Output of a DFT surrogate for known or invented materials (not simulated directly)

formula; space group; system; functional; result
Mn4Rh5Zn; P4/mmm, #123; (0 0 1) face; ML-RPBE; energy of nitrogen adsorption with the revised Perdew–Burke–Ernzerhof (RPBE) functional -0.45 eV
AgGeAsS; R3m; (01-12) surface; ML-RPBE; energy of nitrogen adsorption with the revised Perdew–Burke–Ernzerhof (RPBE) functional 1.36 eV
ScNiRh; Imma, #74; (1 0 1) face; ML-RPBE; energy of hydrogen adsorption with the revised Perdew–Burke–Ernzerhof (RPBE) functional -0.64 eV
Na4BN3; Pm-3m, #221; (1 0 0) face; ML-DFT-r2SCAN; energy of adsorption of CO (r²SCAN meta-GGA) -1.45 eV
GeGa3; I-42d, #122; (1 0 0) face; an ML model of the study of adsorption in HSE06+D4 (starting from r2SCAN's structures); HSE06-D4 Ead of Cl -1.06 eV
Ta7CdAs8; Fm-3m, #225; (3 3 1) face; an ML model of the study of adsorption in HSE06+D4 (starting from r2SCAN's structures); H2O adsorption energy (HSE06+D4) -0.97 eV
MoFeP2; P6_3/mmc, #194; (10-10) face; ML-RPBE; energy of oxygen adsorption with the revised Perdew–Burke–Ernzerhof (RPBE) functional -0.15 eV
ScCu4Au; F-43m, #216; (1 1 0) face; ML-RPBE; energy of hydrogen adsorption with the revised Perdew–Burke–Ernzerhof (RPBE) functional -0.40 eV
AuCuGeAs; R-3m, #166; (0001) face; an ML model of the study of adsorption in HSE06 (starting from r2SCAN's structures); energy of oxygen adsorption with the Heyd–Scuseria–Ernzerhof (HSE06) functional 2.16 eV
VMoPt14; P4/mmm; (102) surface; ML-RPBE; energy of oxygen adsorption with the revised Perdew–Burke–Ernzerhof (RPBE) functional -0.58 eV
Pt3Sn2C2; Cmmm, #65; (2 2 1) face; ML-DFT-r2SCAN; energy of adsorption of CO (r²SCAN meta-GGA) -1.22 eV
Hf2Au2Sn; P4/mbm; (301) surface; ML-RPBE; energy of nitrogen adsorption with the revised Perdew–Burke–Ernzerhof (RPBE) functional -1.67 eV
TiCr6C3S3N; P4mm, #99; (1 1 0) face; ML-RPBE; RPBE-calculated adsorption energy E_ads for CO -1.12 eV
MgFe4Pt2; Pnnm, #58; (1 1 0) face; ML-RPBE; energy of hydrogen adsorption with the revised Perdew–Burke–Ernzerhof (RPBE) functional -0.41 eV
Nd6DyO8; Fm-3m, #225; (1 0 0) face; ML-RPBE; energy of hydrogen adsorption with the revised Perdew–Burke–Ernzerhof (RPBE) functional -0.55 eV
LiPd2Be; Fm-3m, #225; (1 0 0) face; an ML model of the study of adsorption in HSE06 (starting from r2SCAN's structures); energy of sulfur adsorption with the Heyd–Scuseria–Ernzerhof (HSE06) functional -2.09 eV